# Output of a DFT surrogate (not calculations)

1. orthorhombic TmPO4 (thulium phosphate) (Cmcm): ML-DFT-r2SCAN r2SCAN-calculated ε_inf 2.99
2. C4H20FeN2O10S2 (P-1): ML-DFT-HSE06 high-frequency relative permittivity 2.45
3. CaGeTe2 (P4/nmm): ML-HSE06, on the structure from r2SCAN+rVV10 optical dielectric constant ε∞ calculated with HSE06 18.6
4. tetragonal BaBiS2F (P4/nmm): ML-DFT-HSE06 high-frequency relative permittivity 9.5
5. orthorhombic HgBaTeSe (I212121): ML-DFT-HSE06 high-frequency relative permittivity 7.07
6. orthorhombic Sr2YGaCr2O7 (Ima2): ML-HSE06, on the structure from r2SCAN+U high-frequency relative permittivity 4.17
7. monoclinic SnI2Cl2 (C2/c): ML-DFT-r2SCAN r2SCAN-calculated ε_inf 3.54
8. monoclinic FrNdP4O12 (C2/c): ML-DFT-HSE06 high-frequency relative permittivity 2.55
9. rhombohedral MgSrTeSe (R3m): ML-DFT-HSE06 high-frequency relative permittivity 5.25
10. monoclinic SbAsOSeS (P21): ML-DFT-r2SCAN high-frequency relative permittivity 6.61
11. triclinic CuAs4O11 (P-1): ML-r2SCAN and HSE06 high-frequency relative permittivity 3.42
12. monoclinic CaLaHf4BiO12 (C2/m): ML-DFT-r2SCAN high-frequency relative permittivity 4.68
13. monoclinic Cs2WO4 (cesium tungstate) (C2): ML-DFT-r2SCAN r2SCAN-calculated ε_inf 2.62
14. AgAs2Pb3F24 (P2/c): ML-DFT-HSE06 high-frequency relative permittivity 2.42
15. tetragonal As2PdO4 (P4/ncc): ML-DFT-r2SCAN high-frequency relative permittivity 4.69
16. orthorhombic KBaAsO4 (Pnma): ML-DFT-r2SCAN high-frequency relative permittivity 2.87